Machine-learning estimates, not calculations

## 4H-silicon carbide, Au_Si-O_C pair
ML-estimated DFT-HSE06 results
remark: shallow levels aren't counted
ε(0/+) − Ev: 0.8 eV